CsCl-type PrCd(110)/cubic SrSe(100) interface, coincidence cell 2; ML-r2SCAN+rVV10 with HSE06 band edges (remark: this method failed a lab check; 4f levels left out); electron barrier height: 0.37 eV
tetragonal V₈N(210)/hexagonal GaN(0001)A interface, coincidence cell 3; ML-r2SCAN+rVV10 with HSE06 band edges (remark: this method failed a lab check); electron barrier height: 1.06 eV
WC-type MoP(101̄1)/orthorhombic RuGa₂(001) interface; ML-r2SCAN+rVV10 with HSE06 band edges (remark: this method failed a lab check); electron barrier height: 0.74 eV
tetragonal TaTe₄(100)/fergusonite GdNbO₄(010) interface; ML-r2SCAN+rVV10 with HSE06 band edges (remark: this method failed a lab check; 4f levels left out); electron barrier height: 1.98 eV